Surrogate-model predictions

| formula | system | functional | remark | -1/-2 level, VBM-referenced [eV] |
|---|---|---|---|---|
| monoclinic ZrO2 | extra Cu atom between lattice sites as a nearest neighbour of one Ni atom in place of a host Zr atom | ML-HSE06 | shallow levels aren't counted | 4.63 |